Read every value below as a machine-learned estimate of what the stated method would give, not as a calculation or measurement. Some random noise has been added.

For Cl at a site normally held by O as a nearest neighbour of the vanadium interstitial in wurtzite ZnO, the binding energy (energy released when two neutral defects form a neutral pair) expected from estimated HSE06 is -0.99 eV.
As for Sn occupying one Si site paired with an empty N lattice site at nearest-neighbour distance in Si2N2O, the binding energy (energy released when two neutral defects form a neutral pair) with estimated HSE06 comes out at about 3.34 eV.
The estimated HSE06 number for the association energy (energy released on pairing, with all species neutral) of the O_i defect and the Se-on-S substitution side by side in bulk 2H-MoS2 is 0.2 eV.
For the neutral-pair binding energy of the Zr_La substitutional defect adjacent to one Zn atom in place of a host La atom in rhombohedral LaAlO3, estimated HSE06 yields 3.8 eV.
We consider the Sc-on-Ga substitution and interstitial C in adjacent positions in the GaP lattice, for which the estimated HSE06 pair binding strength (energy by which the neutral pair lies below its separate neutral constituents) is 0.9 eV.
For a pair of adjacent defects in monolayer WS2 comprising one Na atom adsorbed on the sheet and F on the S sublattice, the estimated HSE06 binding energy (separated minus paired, all defects neutral) is 1.5 eV.
Estimated pair binding strength (energy by which the neutral pair lies below its separate neutral constituents) for the nearest-neighbour pair of an extra Sc atom between lattice sites and a single Ru atom replacing Mo in bulk 2H-MoS2 (estimated HSE06): 1.0 eV.
Checked the estimated HSE06 binding energy (separated minus paired, all defects neutral) for a pair of adjacent defects in CeO2 comprising N substituting for O and an interstitial Nb atom and got about 2.5 eV.
Estimated HSE06 | the 1NN complex of one Ti atom in place of a host Si atom with the W_Si substitutional defect in 4H-SiC | neutral-state binding energy | about 0.78 eV
Evaluating the pair binding energy for the first-neighbour pair formed by the C_Zn substitutional defect and substitutional Sb on the Zn site in ZnS (remark: all defects neutral) with estimated HSE06 gives about 1.6 eV.
As for Cr occupying one Si site in the first coordination shell of the V_Si defect in Si3N4 (P63/m), the neutral binding energy (referenced to the two isolated neutral defects, positive if pairing is favoured) with estimated HSE06 comes out at 2.9 eV.
Density functional theory with estimated HSE06 puts the binding energy (neutral pair relative to its separate neutral parts, positive if bound) for cuprite Cu2O containing an interstitial Pt atom and the Mn_Cu substitutional defect as nearest neighbours at about 2.3 eV.
If estimated HSE06 is used for Mg substituting for Be and Sc on the Be sublattice on neighbouring sites in BeO, the resulting binding energy (drop in energy from two distant neutral defects to one neutral pair) is 0.80 eV.
For the Nb-on-Al substitution in the first coordination shell of a vacancy on the Al sublattice in wurtzite AlN, estimated HSE06 gives the complex binding energy (sum of the two neutral formation energies minus that of the neutral pair) as 5.2 eV.
In the case of GeO2 (P3121) with substitutional Au on the Ge site sitting right next to substitutional Sc on the Ge site (remark: all defects neutral), the defect-defect binding energy from estimated HSE06 is 1.0 eV.
Within the estimated HSE06 approximation, the binding energy for the As_O substitutional defect as a nearest neighbour of the C interstitial in Al2O3 (R-3c) (remark: all defects neutral) takes the value about 2.4 eV.
For the neutral complex binding energy for Sb at a site normally held by O and one Co atom in an interstitial position side by side in GeO2 (P42/mnm), the estimated HSE06 value is 1.2 eV.
Going by estimated HSE06, the defect-defect binding energy for a defect pair in WSe2 (P63/mmc) with the Re-on-W substitution next to Mn at an interstitial site (remark: all defects neutral) should be 1.5 eV.
